Wherever a method is named below, the value is a machine-learned estimate of what it would give, not a calculation or measurement. Some random noise has been added.

What does surrogate r²SCAN give for the interfacial segregation energy of a single phosphorus atom replacing Si at the boundary between Si (100) and a film of a-Sc0.8Y0.2O1.5 (remark: an idealized interface; a learned potential made the glass)? -0.8 eV.
The value we adopt for the surrogate r²SCAN interface segregation energy of the S_i defect placed at the ZrSi2 (C49)-on-Ge (100) interface (remark: an idealized interface) is -3.3 eV.
Our surrogate r²SCAN estimate of the interface segregation energy (referenced to the dopant inside the semiconductor, negative if the best interface site attracts it) for a single carbon interstitial in the interfacial region of a-Ga2O3/Si (100) (remark: an idealized interface; a learned potential made the glass) is -0.81 eV.
For substitutional carbon on the Si site at the buried interface of Sc-covered Si (100) (remark: an idealized interface), surrogate r²SCAN gives the segregation energy (energy change on moving the dopant from inside the semiconductor to its most stable interface site) as -0.50 eV.
For the tantalum interstitial at the buried interface of VSi2-covered Ge (110) (remark: an idealized interface), the segregation energy (energy change on moving the dopant from inside the semiconductor to its most stable interface site) at the surrogate r²SCAN level of theory is -3.6 eV.
[surrogate r²SCAN] The interface segregation energy (lowest-energy interface site minus semiconductor bulk site) for a single sulfur interstitial at the Yb3Ge5 (AlB2 type with ordered vacancies)/Ge (111) interface (remark: an idealized interface) is -4.2 eV.
For the interfacial dopant segregation energy of the ZrAg (relaxed from COD 1509569)/Si (100) interface with the P_Si substitutional defect (remark: an idealized interface), surrogate r²SCAN yields -1.8 eV.
Within surrogate r²SCAN, the interfacial segregation energy for an extra silver atom between lattice sites at the boundary between Si (111) and a film of ZrGe (FeB type) (remark: an idealized interface) comes to -1.53 eV.
The entry for the tantalum interstitial at the interface of Si (111) with an overlayer of ScSi (remark: an idealized interface) records the surrogate r²SCAN interfacial segregation energy (energy at the preferred interface site, taking the semiconductor interior as zero) as about -1.7 eV.
